Within ML-r2SCAN, the La_Te + Te_La antisite pair in monoclinic La2Te6PtO20 (C2/c) (charge: 0) is found to have a ΔE for site exchange of a nearby atom pair of 1.8 eV.

Within ML-r2SCAN, the Ga_Mn + Mn_Ga antisite pair in hexagonal Nd3MnGaS7 (P63) (charge: 0) is found to have a ΔE for site exchange of a nearby atom pair of 1.3 eV.

Within ML-r2SCAN, the Os_K + K_Os antisite pair in trigonal Rb3KOs2O8 (P-3m1) (charge: 0) is found to have a ΔE for site exchange of a nearby atom pair of 4.9 eV.

The Ca_Au + Au_Ca antisite pair in trigonal Ca2MgAu3 (P-3m1) (charge: 0) was studied in ML-r2SCAN, where its ΔE for site exchange of a nearby atom pair equals 1.9 eV.